These calculated values have been blurred a little, so none is exact.

For Co with Tl in solid solution (700 K), we find the approximate r2SCAN grain boundary segregation free energy to be about -1.2 eV.
We report the approximate r2SCAN grain boundary segregation free energy for Ni with F in solid solution (700 K) as -1.3 eV.
Using approximate r2SCAN, we find that the grain boundary segregation free energy for Co with K in solid solution (400 K) is -2.7 eV.
Q: What is the approximate r2SCAN grain boundary segregation free energy for Ta with Ca in solid solution (900 K)? A: about -1.04 eV.
Approximate r2SCAN grain boundary segregation free energy for Cu with Si in solid solution (800 K): -0.34 eV.
Turning to Ru with Pd in solid solution (500 K), the approximate r2SCAN grain boundary segregation free energy amounts to about -0.50 eV.
In approximate r2SCAN, the grain boundary segregation free energy associated with Mn in Au at 750 K is about -0.2 eV.
In this work, the grain boundary segregation free energy for Pd with Sr in solid solution (400 K) at the approximate r2SCAN level is -1.27 eV.
Applied to Ru with Hf in solid solution (550 K), approximate r2SCAN gives the grain boundary segregation free energy as about -0.5 eV.
In the case of Ag with Ti in solid solution (450 K), the grain boundary segregation free energy from approximate r2SCAN is 0.09 eV.
The approximate r2SCAN data give the grain boundary segregation free energy for W with Ti in solid solution (800 K) as about 0.09 eV.
What does approximate r2SCAN give for the grain boundary segregation free energy of Ir in Pd at 400 K? -0.01 eV.
As for Co with Ga in solid solution (750 K), the grain boundary segregation free energy with approximate r2SCAN comes out at -0.1 eV.
For Al with Li in solid solution (800 K), we find the approximate r2SCAN grain boundary segregation free energy to be -0.25 eV.
If you need the grain boundary segregation free energy for Co with S in solid solution (700 K), approximate r2SCAN gives about -1.4 eV.
